Surrogate-model predictions

Crystal	Functional	Remark	Work of separation (WoS) [J/m²]
NbP(001)/Sr3SiO(010) interface	surrogate r2SCAN+rVV10	this method failed a lab check: work of separation	1.46
Pnma Ir3Si4(100) on Pm-3m Ti3AlN(100)	surrogate r2SCAN+rVV10	-	3.4
Zr9S2(001)/LaP(100) interface	surrogate r2SCAN+rVV10	this method failed a lab check: work of separation	1.95
WC(10-10)/Ba2PdF6(100) interface	surrogate r2SCAN+rVV10	this method failed a lab check: work of separation	1
Sn(110)/BaCu2S2(001) interface	surrogate r2SCAN+rVV10	this method failed a lab check: work of separation	1.22
P63/mmc Ru(10-11) on P6/mmm SrPd5(11-21)	surrogate r2SCAN+rVV10	-	3.62
Pm-3m ScRh3(110) on Fm-3m HgF2(110)	surrogate r2SCAN+rVV10	this method failed a lab check: work of separation	3.3
Pm-3m HoRh(100) on Fm-3m RbCl(100)	surrogate r2SCAN+rVV10	this method failed a lab check: work of separation	0.49